Estimated by a model fitted to DFT

Fm-3m RbI(110) on R3m InSe(0001) by estimated r2SCAN+rVV10 => W<sub>sep</sub> 0.17 J/m2